Learned estimates of DFT results (not first-principles results)

With ML-r²SCAN, we obtain for AlNiAg4H6 (Cmmm) a G of 29 GPa.
Calculations on Ba₃SrSb₃P₂ (Cm, monoclinic) with ML-r²SCAN+rVV10 yield a G of 19 GPa.
With ML-r²SCAN+rVV10, we obtain for HgZn₂S₃ (Cmc2₁, orthorhombic) a G of 26 GPa.
With ML-r²SCAN, we obtain for Pt₇Bi (Fm3̄m, cubic) a G of 30 GPa.
With ML-r²SCAN, we obtain for Hf₄CZn₃ (Cmmm, orthorhombic) a G of 72 GPa.
Calculations on TlSnIr₈Au (P4/mmm, tetragonal) with ML-r²SCAN yield a G of 78 GPa.
With ML-r²SCAN+U+rVV10, we obtain for Lu₂ScAs₃O₁₅ (Pbam, orthorhombic) a G of 32 GPa.
Calculations on TiTaF₇ (I4mm, tetragonal) with ML-r²SCAN+U yield a G of 28 GPa.
Calculations on ZrWO₅ (P1̄, triclinic) with ML-r²SCAN+rVV10 yield a G of 60 GPa.
Calculations on Hf₂Ni₃Zn (P4mm, tetragonal) with ML-r²SCAN yield a G of 59 GPa.
With ML-r²SCAN+rVV10, we obtain for CoNi₂AgSe₈ (P2/m, monoclinic) a G of 35 GPa.
Calculations on LiB₂N₂H₁₁ (P1, triclinic) with ML-r²SCAN+rVV10 yield a G of 7 GPa.
With ML-r²SCAN, we obtain for PdZrTeO6 (Cc) a G of 58 GPa.
Calculations on ordered Hg₀.₅Cd₀.₂₅Zn₀.₂₅S (P4̄2m, tetragonal) with ML-r²SCAN+rVV10 yield a G of 18 GPa.
Calculations on alpha-BBO (BBO) with ML-r²SCAN+rVV10 yield a G of 16 GPa.
Calculations on ordered U₂Nb₂Ga₀.₅Al₀.₅ (P4/m, tetragonal) with ML-r²SCAN yield a G of 46 GPa.